interface between zirconium dodecaboride and germanium (111); ML-r²SCAN; γ_int 1.4 J/m^2